Gd3GaO6(110)/CuInSe2(101) heterojunction
functional: ML-r2SCAN+rVV10 with HSE06 band edges
remark: 4f levels left out
valence-band offset (Gd3GaO6 minus CuInSe2): -2.04 eV

CaS(100)/LaYO3(100) heterojunction
functional: ML-r2SCAN+rVV10 with HSE06 band edges
valence-band offset (CaS minus LaYO3): 1.22 eV

Pnma MoO3(100) on C2/c Lu2SiO5(20-1)
functional: ML-r2SCAN+rVV10 with HSE06 band edges
valence-band offset (MoO3 minus Lu2SiO5): -1.73 eV

cubic ZrO2(110)/CdAs2(100) heterojunction
functional: ML-r2SCAN+rVV10 with HSE06 band edges
valence-band offset (ZrO2 minus CdAs2): -3.02 eV